formula, theory, remark, result
"amorphous silicon scandium oxynitride (Sc/(Si+Sc) = 0.12, N/(N+O) = 0.36)", ML-r²SCAN, a learned potential made the glass, estimated gap with tail states 3.2 eV
amorphous Sb69Y19Ta12 oxide, ML-r²SCAN, a learned potential made the glass, estimated gap with tail states 2.9 eV
amorphous Mg92Ta8 oxide, ML-HSE06, a learned potential made the glass, estimated gap with tail states 4.5 eV
amorphous Ge0.51Se0.49, ML-r2SCAN+D3, a learned potential made the glass, estimated band gap (tail states excluded) 1.5 eV
amorphous Si0.15Sb0.11Te0.6Se0.14, ML-r2SCAN+D3, a learned potential made the glass, estimated band gap (tail states excluded) 1.2 eV
amorphous Si0.84Al0.16O1.92, ML-HSE06, a learned potential made the glass, estimated gap with tail states 6.2 eV
amorphous As18Si18Se53Te11, ML-r2SCAN+D3, a learned potential made the glass, estimated band gap (tail states excluded) 1.8 eV
amorphous Ge0.21Se0.28S0.51, ML-r2SCAN+D3, a learned potential made the glass, estimated band gap (tail states excluded) 2.2 eV